A fitted model's guesses for real and hypothetical materials

1. Sr2CaCrO6 (Fm-3m): ML-r2SCAN ∂E_g/∂p 3 meV/GPa